The (11-26) surface of TiW(PO4)3 in R3c (from the bulk band edges) was studied in ML-r2SCAN+U, where its VBM depth below vacuum equals 7.79 eV. Within ML-DFT-r2SCAN, a-Hf<sub>34.9</sub>O<sub>56</sub>N<sub>9.1</sub> (remark: a learned potential made the glass) is found to have a total dielectric constant (electronic + ionic) of 21.1. Co<sub>2</sub>Mg<sub>3</sub>Ru in Fd-3m was studied in ML-DFT-r2SCAN, where its shear modulus of elasticity equals 47.6 GPa. The (01-11) facet of Nd<sub>2</sub>O<sub>4</sub>SeSi in P321 was studied in ML-DFT-r2SCAN, where its E<sub>surf</sub> equals 0.88 J/m². A neutral Ir vacancy in Sc6GaNi5Ir8 in I-4 (Ir-rich) was studied in ML-DFT-r2SCAN, where its formation energy equals 0.88 eV. Cmc21 K2Se3(100) on P63mc CdSe(10-10) was studied in ML-r2SCAN+rVV10 (remark: this method failed a lab check), where its ideal work of separation (W<sub>sep</sub>) equals 0.47 J/m². amorphous Sb86Al14 oxynitride with 30% N was studied in ML-DFT-r2SCAN (remark: a learned potential made the glass), where its predicted band gap including tail states equals 2.02 eV. Within ML-r2SCAN+rVV10, ZrSi<sub>2</sub>(010) (Cmcm) with a PdCoO<sub>2</sub>(01-12) (R-3m) overlayer, lattice match 2 (remark: this method failed a lab check) is found to have an ideal work of separation (W<sub>sep</sub>) of 3.15 J/m². amorphous germanium-arsenic-selenium (21 at.% Ge, 12 at.% As and 67 at.% Se) was studied in ML-r2SCAN+rVV10 (remark: a learned potential made the glass), where its mass density (ρ) equals 4.17 g/cm³. Within an ML model of a dielectric-dependent hybrid with spin–orbit coupling, a PbHfO<sub>3</sub>/PbHfO<sub>3</sub> heterostructure, coherently strained to (001)-oriented LaScO<sub>3</sub> (remark: this method failed a lab check) is found to have a conduction band discontinuity ΔE<sub>c</sub> (positive if higher in the second layer) of -0.03 eV. Within ML-DFT-r2SCAN, the neutral oxygen vacancy in Ag<sub>2</sub>CrLuO<sub>4</sub> in P2/m (O-rich) is found to have a formation energy of 4.42 eV. Bi<sub>19</sub>Cu<sub>3</sub>O<sub>40</sub>W<sub>3</sub> in P6<sub>3</sub>/mmc was studied in ML-PBEsol+U, where its high-frequency dielectric constant ε<sub>∞</sub> equals 6.83.